Machine-learning estimates, not calculations

According to ML-r2SCAN, the Ni_Zn–V_Zn complex with charge 0 in ZnO [P63mc] (wurtzite) has a migration barrier of 1.7 eV.
According to ML-estimated HSE06, Zr on Si moving with a neighbouring V_Si in the 0 charge state in SiC (4H) has a migration barrier of 5.47 eV.
At the surrogate r2SCAN level, S hopping via vacancies in BeO [P63mc] (wurtzite, on O's site, paired with a vacancy of O, charge 0) shows an energy barrier for diffusion (excluding formation) of 5.18 eV.
According to ML-predicted r2SCAN, F on the Te site paired with a Te vacancy carrying total charge +3 in zinc-blende CdTe has an energy barrier for diffusion (excluding formation) of 1.16 eV.
At the surrogate r2SCAN level, mobile interstitial P in the -1 charge state in TiO2 [I41/amd] (anatase) shows a migration enthalpy of 1.44 eV.
According to surrogate r2SCAN, substitutional Si on the O sublattice diffusing with a O vacancy [+2] in Al2O3 (θ-phase) has a migration barrier of 2.6 eV.
At the estimated HSE06 level, diffusing Br interstitials with charge -1 in LaAlO3 (rhombohedral) shows a kinetic barrier to long-range diffusion of 1.17 eV.
At the ML-r2SCAN level, W in interstitial configuration in the +3 charge state in ZrO2 (monoclinic) shows a long-range migration barrier of 2.74 eV.
According to ML-predicted r2SCAN, vacancy-mediated molybdenum diffusion in TiN [Fm-3m] (rock-salt, on N's site, paired with a vacancy of N) has a rate-limiting migration barrier of 3.74 eV.